All values below are estimates from a machine-learned model of what the named method would give, not calculations or measurements. Some random noise has been added.

Within the ML-estimated DFT-HSE06 approximation, the complex binding energy (energy cost of separating the pair) for neutral defects for Ga replacing Si paired with an interstitial N atom in zircon-type hafnium silicate takes the value 1.48 eV.
What does ML-estimated DFT-HSE06 give for the binding energy (positive if they attract) (between neutral defects) of Ba replacing W neighboring F replacing Se (Ba_W–F_Se) in 2H-WSe2? 2.9 eV.
As for a Pt-for-Ga substitution complexed with a P-for-Ga substitution in beta-Ga₂O₃ (C2/m), the pair binding energy for neutral pair from neutral constituents (positive if bound) with ML-estimated DFT-HSE06 comes out at -0.1 eV.
The entry for an oxygen monovacancy neighboring phosphorus substituting for cerium (V<sub>O</sub>–P<sub>Ce</sub>) in ceria (cerium(IV) oxide) records the ML-estimated DFT-HSE06 E<sub>b</sub> (positive if bound) for neutral pair from neutral constituents as 1.0 eV.
For B on La's site next to interstitial S in hexagonal La2O3 (P-3m1), the pair binding energy (neutral defects, isolated defects minus complex) at the ML-estimated DFT-HSE06 level of theory is 1.1 eV.
Entry for the N–N complex (N_{Ge}–N_{i}) in diamond-cubic germanium (Fd-3m): ML-estimated DFT-HSE06 binding energy for neutral defects (isolated defects minus complex) = about 2.02 eV.
